Approximate values from a learned model for real and hypothetical materials:

When amorphous In37Ge17Te46 is calculated with ML-r2SCAN with HSE06's shift (remark: a learned potential made the glass; this method failed a lab check), the estimated Tauc band gap is 0.38 eV.

We ran ML-r2SCAN with HSE06's shift on amorphous Si56Mg44 oxynitride with 37% N (remark: a learned potential made the glass; this method failed a lab check) and found that its estimated Tauc band gap is 4.99 eV.

When amorphous Ti49Al42Sr9 oxide is calculated with ML-r2SCAN with HSE06's shift (remark: a learned potential made the glass; this method failed a lab check), the estimated Tauc band gap is 4.30 eV.

We ran ML-r2SCAN with HSE06's shift on amorphous Ti57Ba43 oxide (remark: a learned potential made the glass; this method failed a lab check) and found that its estimated Tauc band gap is 4.62 eV.

We ran ML-r2SCAN with HSE06's shift on amorphous Al24.7P11.4Zr1.9O47.8N14.3 (remark: a learned potential made the glass; this method failed a lab check) and found that its estimated Tauc band gap is 4.83 eV.

When amorphous La-doped TiO2 (17 cation % La) is calculated with ML-r2SCAN with HSE06's shift (remark: a learned potential made the glass; this method failed a lab check), the estimated Tauc band gap is 4.13 eV.

We ran ML-r2SCAN with HSE06's shift on amorphous P-Zr-Si-O (cation ratio P:Zr:Si = 47:29:24) (remark: a learned potential made the glass; this method failed a lab check) and found that its estimated Tauc band gap is 5.88 eV.

When amorphous germanium-tellurium-sulfur (45 at.% Ge, 13 at.% Te and 42 at.% S) is calculated with ML-r2SCAN with HSE06's shift (remark: a learned potential made the glass; this method failed a lab check), the estimated Tauc band gap is 0.93 eV.